Surrogate-model predictions for materials that may not exist (not calculations)

| Crystal | Symmetry | Theory | Result |
|---|---|---|---|
| triclinic CrTlAsO6 | P1 | ML-HSE06, on the structure from r2SCAN+U | ion-clamped dielectric constant from the HSE06 hybrid functional 5.16 |
| triclinic Ba2NbVIn2O10 | P-1 | ML-r²SCAN | clamped-ion permittivity ε_∞ computed with the r2SCAN functional 3.94 |
| HgTiO3 | C2/c | ML-HSE06 | electronic dielectric constant 4.90 |
| orthorhombic NaCuTe | Pnma | ML-HSE06 | electronic dielectric constant 7.00 |
| triclinic CsCr3Ga3AgF12 | P1 | ML-r2SCAN+U and HSE06 | electronic dielectric constant 2.84 |
| orthorhombic MgMnGeO4 | Imma | ML-r2SCAN+U and HSE06 | electronic dielectric constant 3.50 |
| monoclinic BaAc2Fe2TiO9 | Cm | ML-r²SCAN | clamped-ion permittivity ε_∞ computed with the r2SCAN functional 5.82 |
| orthorhombic Ca5As4 | Cmce | ML-HSE06 | electronic dielectric constant 8.3 |
| trigonal LiTaCl6 | P-31m | ML-r²SCAN | electronic dielectric constant 3.49 |
| orthorhombic KNaGa2Bi2Sb6 | Pmn2_1 | ML-HSE06 | electronic dielectric constant 14.2 |
| tetragonal Mn3V2O8 | I-4 | ML-r2SCAN+U and HSE06 | electronic dielectric constant 4.54 |
| monoclinic CuGa2F7 | C2/c | ML-r²SCAN | clamped-ion permittivity ε_∞ computed with the r2SCAN functional 2.59 |